Estimates, from a fitted model

Columns: ML-estimated linear thermal expansion coefficient [ppm/K]; ML-estimated enthalpy of formation [eV/atom]
CsTcO4: 43.4, -1.78
Ca2Co4PbO9: 10.9, -1.78
B2Nb5Si: 7.5, -0.70
B2CGaNb2Re: 7.2, -0.53
Br3KSr: 34.1, -2.31
CFNdO3: 14.9, -2.96
Ce2Re3Rh: 7.3, -0.37
Zn0.23Mn0.77: 16.4, -0.08
Ce3Ag0.81Ge0.01Sn0.99S7: 11.2, -1.75
Cr2Ni2RuTi: 10.4, -0.22
Ca2CoO5Y: 11.2, -2.89
ScIn0.28Cr0.72O3: 8.2, -3.06
AlS: 12.0, -1.22
SiCo4C4: 9.0, 0.03
As2P4SrZn2: 10.6, -0.48
Al2N0.65Zr0.2565Hf0.0135: 11.4, -0.59
O4PdRe: 9.3, -1.28
V0.1Cr0.9: 7.6, 0.03
Y2Sn2Se7: 12.0, -1.17
Co2O (No. 224): 9.8, -0.68
Co3N2: 11.4, 0.00
BGe2S: 8.8, -0.28
BaNa0.25Li0.75F2.8O0.1: 27.9, -3.72
FeSi0.9Se0.1O3: 7.5, -2.38
Br5GaO14 (No. 14): 34.0, -0.22
NaHo(WO4)2: 10.3, -2.69
Al6As: 15.1, -0.10
CsO8W2Yb: 10.3, -2.76
Mg2.99Y0.01As1.5Ni0.5: 15.1, -0.55
LuMg3Mn4O12: 8.7, -2.55
Eu0.96La0.04Zn2As2: 13.0, -0.81
Ti1.7V0.3O3: 10.2, -3.11